Estimated by a model fitted to DFT

tetragonal Ti5Se4(110)/orthorhombic Cr3C2(001) by estimated r2SCAN+rVV10 → work of separation 2.3 J/m2